Rough figures, taken from calculations and perturbed at random.

Within the approximate r2SCAN+rVV10 with HSE06 band edges approximation, the electron barrier from the lower sheet into the upper for a vertical PbBi2Te4/WS2 heterostructure of monolayers takes the value -1.08 eV.
With approximate r2SCAN+rVV10 with HSE06 band edges, the electron barrier from the lower sheet into the upper for a vertical PtSSe/BiTeCl heterostructure of monolayers is 1.22 eV.
For a vertical HfSSe/Sb2Te3 heterostructure of monolayers, we find the approximate r2SCAN+rVV10 with HSE06 band edges electron barrier from the lower sheet into the upper to be -0.2 eV.
The electron barrier from the lower sheet into the upper for a vertical InSe/ZrNCl heterostructure of monolayers, according to approximate r2SCAN+rVV10 with HSE06 band edges, is 0.62 eV.
Approximate r2SCAN+rVV10 with HSE06 band edges puts the electron barrier from the lower sheet into the upper for a vertical LaOI/HfNCl heterostructure of monolayers at about 1.59 eV.
Estimated electron barrier from the lower sheet into the upper for a vertical MoSe2/BiTeCl heterostructure of monolayers (approximate r2SCAN+rVV10 with HSE06 band edges): about 1.72 eV.
Entry for a vertical PbI2/BiITe heterostructure of monolayers: approximate r2SCAN+rVV10 with HSE06 band edges electron barrier from the lower sheet into the upper = 0.7 eV.
Within approximate r2SCAN+rVV10 with HSE06 band edges, the electron barrier from the lower sheet into the upper for a vertical PtSeS/ZrS2 heterostructure of monolayers comes to 0.57 eV.
The table lists the approximate r2SCAN+rVV10 with HSE06 band edges electron barrier from the lower sheet into the upper for SrFI on PtTe2 as 1.84 eV.
When a vertical WS2/BiTeBr heterostructure of monolayers is treated with approximate r2SCAN+rVV10 with HSE06 band edges, the electron barrier from the lower sheet into the upper is 1.87 eV.
The approximate r2SCAN+rVV10 with HSE06 band edges functional places the electron barrier from the lower sheet into the upper for a vertical PtS2/MoTeSe heterostructure of monolayers at about -0.15 eV.
Based on approximate r2SCAN+rVV10 with HSE06 band edges, the electron barrier from the lower sheet into the upper for CH on ZrNCl (remark: unreliable, as it has next to no gap) is estimated at about 2.98 eV.
For BiOCl on WTe2 (remark: unreliable, as it has next to no gap), the approximate r2SCAN+rVV10 with HSE06 band edges electron barrier from the lower sheet into the upper is -0.82 eV.
The approximate r2SCAN+rVV10 with HSE06 band edges prediction for the electron barrier from the lower sheet into the upper of a vertical BiOCl/MoSSe heterostructure of monolayers is -1.0 eV.
Using approximate r2SCAN+rVV10 with HSE06 band edges, we find that the electron barrier from the lower sheet into the upper for a vertical YOBr/GaTe heterostructure of monolayers is 1.81 eV.
When a vertical ZrSSe/MoTe2 heterostructure of monolayers (remark: unreliable, as it has next to no gap) is treated with approximate r2SCAN+rVV10 with HSE06 band edges, the electron barrier from the lower sheet into the upper is -0.7 eV.
Next is Mo0.25W0.75S2 on ZrSSe, where approximate r2SCAN+rVV10 with HSE06 band edges puts the electron barrier from the lower sheet into the upper at 0.6 eV.
If you need the electron barrier from the lower sheet into the upper for a vertical MoTeSe/GeSe heterostructure of monolayers, approximate r2SCAN+rVV10 with HSE06 band edges gives -0.74 eV.
